Within ML-r²SCAN with HSE06 band edges, ZnO (10-10) with a Zr2Rh overlayer (remark: this method failed a lab check) is found to have an electron injection barrier of -0.25 eV.
Within ML-r²SCAN with HSE06 band edges, substitutional zirconium on the yttrium site (Zr_{Y}) in lutetium yttrium oxide (LuY3O6) (space group #5) (remark: further charges may be stable) is found to have a (0/-) CTL above the VBM of 5.20 eV.
Within ML-r²SCAN+rVV10, a stack of two CrSGe monolayers (remark: this method failed a lab check) is found to have an energy per unit area required to separate the layers of 0.418 J m⁻².
amorphous As51Ti49 oxide was studied in ML-r2SCAN (remark: a learned potential made the glass), where its estimated E_g including tail states equals 2.96 eV.
the AlP/Zn0.5Cd0.5Se heterojunction (substrate: In0.125Ga0.875As(001)) was studied in ML-HSE06 + SOC (remark: this method failed a lab check), where its hole barrier from AlP into Zn0.5Cd0.5Se equals 0.03 eV.
Within ML-HSE06, Cs2HfI2Br4 (space group #139) is found to have an estimated E_gap of 3.67 eV.
calcium cadmium chloride (Ca5Cd5Cl16) (space group #10) was studied in ML-r2SCAN, where its ΔE_f equals -2.02 eV/atom.
In2AsP (001) with a RhSn2 overlayer was studied in ML-r²SCAN with HSE06 band edges (remark: this method failed a lab check), where its electron injection barrier equals 0.01 eV.